Task: estimate the ML-r2SCAN with HSE06 band edges result for the Cr_Zr defect in Ge3ZrO8 (space group #121) (Δμ at the growth limit of lowest defect ΔHf) (remark: further charges may be stable).
Answer: ΔHf (EF = E_VBM + Eg/2) 1.50 eV